Estimated by a model fitted to DFT

Q: What does estimated r2SCAN+rVV10 give for an orthorhombic ScSi (111)/TiO₂ (110) [P4₂/mnm] stack (remark: this method failed a lab check: work of separation)?
A: The work of separation is 1.73 J/m².

Task: estimate the estimated r2SCAN+rVV10 result for an orthorhombic SiSe₂ (010)/tetragonal LaOBr (001) stack.
Answer: work of separation 0.32 J/m²

Q: What does estimated r2SCAN+rVV10 give for a hexagonal MoP (0001)/trigonal MgBr₂ (0001) stack (remark: this method failed a lab check: work of separation)?
A: The work of separation is 0.51 J/m².

Task: estimate the estimated r2SCAN+rVV10 result for a hexagonal Ti (101̄0)/orthorhombic Sr₂Sn (001) stack (remark: this method failed a lab check: work of separation).
Answer: work of separation 1.83 J/m²

Task: estimate the estimated r2SCAN+rVV10 result for a cubic FeCo (110)/orthorhombic Ca₃Ti₂O₇ (100) stack (remark: this method failed a lab check: work of separation).
Answer: work of separation 0.99 J/m²

Q: What does estimated r2SCAN+rVV10 give for a cubic TaIr₃ (100)/hexagonal WN (101̄2) stack?
A: The work of separation is 6.07 J/m².

Task: estimate the estimated r2SCAN+rVV10 result for a cubic NbRh₃ (110)/hexagonal WC (101̄0) stack.
Answer: work of separation 4.81 J/m²

Task: estimate the estimated r2SCAN+rVV10 result for an orthorhombic TiB (001)/tetragonal BaTiO₃ (100) stack (remark: this method failed a lab check: work of separation).
Answer: work of separation 2.99 J/m²

Q: What does estimated r2SCAN+rVV10 give for an orthorhombic Zr₂Se (010)/orthorhombic Cu₂ZnSiS₄ (010) stack (remark: this method failed a lab check: work of separation)?
A: The work of separation is 1.67 J/m².

Task: estimate the estimated r2SCAN+rVV10 result for a W (111) [Im3̄m]/orthorhombic Ir₃Si₄ (100) stack.
Answer: work of separation 4.57 J/m²

Q: What does estimated r2SCAN+rVV10 give for Fm-3m ZrN(100) on P4/nmm SrHCl(001) (remark: this method failed a lab check: work of separation)?
A: The work of separation is 0.44 J/m².

Task: estimate the estimated r2SCAN+rVV10 result for Li (110) in contact with BaWO₄ (101) (remark: this method failed a lab check: a work of adhesion's change between two substrates).
Answer: work of separation 0.72 J/m²

Q: What does estimated r2SCAN+rVV10 give for a cubic HfN (100)/cubic K₂O (111) stack (remark: this method failed a lab check: work of separation)?
A: The work of separation is 0.33 J/m².

Q: What does estimated r2SCAN+rVV10 give for P63/mmc Ti(0001) on R-3m RbLaS2(10-14) (remark: this method failed a lab check: work of separation)?
A: The work of separation is 1.42 J/m².

Task: estimate the estimated r2SCAN+rVV10 result for a monoclinic TiS₃ (101̄)/rhombohedral YOF (0001) stack.
Answer: work of separation 0.32 J/m²

Task: estimate the estimated r2SCAN+rVV10 result for a cubic Ir (111)/hexagonal Zn (101̄0) stack.
Answer: work of separation 4.09 J/m²

Task: estimate the estimated r2SCAN+rVV10 result for Cu (001) in contact with NaTaO₃ (120) (remark: this method failed a lab check: a work of adhesion's change between two substrates).
Answer: work of separation 0.61 J/m²

Q: What does estimated r2SCAN+rVV10 give for Ba (110) in contact with C54-structured TiSi₂ (111) (remark: this method has passed no lab check, and failed one on pairs that react)?
A: The work of separation is 1.8 J/m².

Q: What does estimated r2SCAN+rVV10 give for P-3m1 Ta2C(01-11) on Pnma Ru4Si3(001)?
A: The work of separation is 4 J/m².

Task: estimate the estimated r2SCAN+rVV10 result for an orthorhombic FeAl₃Si₂ (001)/cubic KCl (100) stack (remark: this method failed a lab check: work of separation).
Answer: work of separation 0.52 J/m²

Task: estimate the estimated r2SCAN+rVV10 result for a monoclinic Cu₆Sn₅ (001)/monoclinic NbAs₂ (001) stack.
Answer: work of separation 2.19 J/m²

Q: What does estimated r2SCAN+rVV10 give for a hexagonal Ru₂B₃ (101̄0)/cubic PtIn₂ (110) stack?
A: The work of separation is 2.64 J/m².

Task: estimate the estimated r2SCAN+rVV10 result for a rhombohedral Bi₃Se₄ (0001)/rhombohedral Ga₂O₃ (0001) stack (remark: this method failed a lab check: work of separation).
Answer: work of separation 0.37 J/m²

Q: What does estimated r2SCAN+rVV10 give for Fd-3m PrPt2(100) on Pmc21 AlInN2(100) [wurtzite (11-20)] (remark: this method failed a lab check: work of separation)?
A: The work of separation is 2.92 J/m².